Estimates, from a fitted model

For each compound: ML-estimated band gap [eV]; ML-estimated hardness [GPa]
Ti0.98Sn0.02O2 is 3.21 8
Pd0.02Hg0.98Br is 2.44 0.27
Bi2 Cs4 Mn2 Se7 is 1.31 0.9
As1 Ge1 K1 Se5 is 1.81 1.2
K2 Mo1 Se4 is 1.76 0.9
cubic Cs3 F1 S1 [Pm-3m] is 3.78 0.75
Al2 Mg1 S2 Se2 is 3.66 3.0
Sc2Mn0.85Zn0.15Se4 is 1.78 2.7
Mn3.96S0.04I2O9 is 3.24 4.0
Al1 Cu1 P2 Se6 is 2.13 2.7
Ir0.8Pt0.2Sb0.57As1.35 is 0.59 10
Be3Al2Ge5.9Si0.1O18 is 6.55 11
Ge0.92Sn0.08O2 is 4.44 12
Sr0.1Eu0.9Zn2As2 [P-3m1] is 1.08 3.9
B1 Cl2 Li1 Mg2 O3 is 7.42 3.0
monoclinic arsenic pentaselenide (As2Se5) [P21/c] is 1.85 0.44
B0.7Fe0.3N is 2.51 19
O4 S1 Ti1 is 3.01 4.6
Ca0.9Sr0.1CN2 is 4.81 3.7
GaAg(TeO4)2 is 2.65 7.2
orthorhombic Ag3 Se4 V1 [Pmn21] is 1.05 1.2
HgI0.72Br0.28 is 2.30 0.29
Al0.56Ga0.44N [P63mc] is 4.66 17
O9 Pb3 Sr1 V2 is 2.96 3.0